Formula & Theory & Remark & Young's modulus E [GPa] \\
\hline
amorphous gallium-tellurium-selenium (27 at.% Ga, 64 at.% Te and 9 at.% Se) & ML-r2SCAN+rVV10 & a learned potential made the glass & 23.7 \\